According to ML-r2SCAN+rVV10 with HSE06 band edges, a monoclinic niobium diarsenide (101̄) contact to tetragonal tellurium dioxide (101) (remark: this method failed a lab check) has an n-type Schottky barrier of 1.69 eV.
According to ML-r2SCAN meta-GGA, Ni₄Au₂Si₇ (010) (No. 12) has a WF of 4.91 eV.
According to ML-RPBE, Ba₃PtN (013) (No. 11) has an energy of nitrogen adsorption with the revised Perdew–Burke–Ernzerhof (RPBE) functional of 0.04 eV.
At the ML-r2SCAN meta-GGA level, La₂HfCo₂Ge₃Pt₂ (No. 156) shows an estimated bandgap energy of 0.00 eV.